Predictions of a model fitted to DFT (not calculations)

At the ML-DFT-r2SCAN level, Cs4SiI3 [I-43m] shows a bulk elastic modulus of 9.9 GPa.
According to ML-DFT-r2SCAN, Cu3Na4Cs2P13 [R-3m, #166] has a bulk elastic modulus of 31.4 GPa.
According to ML-DFT-r2SCAN, SnTaSc [I4/mmm, #139] has a bulk elastic modulus of 104 GPa.
According to ML-DFT-r2SCAN, Ga5Ca2SrTe6As3 [P63/m, #176] has a bulk elastic modulus of 35.3 GPa.